Machine-learning estimates, not calculations

{"formula": "baddeleyite-type HfO2", "case": "Lu-on-Hf substitution next to an Al-on-Hf substitution", "xc": "surrogate HSE06 hybrid DFT", "remark": "shallow levels aren't counted", "E(0/-2) - E_VBM [eV]": 1.43}
{"formula": "corundum (Al2O3)", "case": "Ti-on-Al substitution next to a Si-on-O substitution", "xc": "estimated HSE06 hybrid DFT", "association energy for Si_O⁺² + Ti_Al⁺¹ -> (Si_O–Ti_Al)⁺³ (positive if bound) [eV]": 0.2}
{"formula": "4H-SiC", "case": "N interstitial defect next to a Sc-on-Si substitution", "xc": "ML-estimated HSE06 hybrid DFT", "association energy for Fermi level at the valence band maximum (positive if bound) [eV]": 1.35}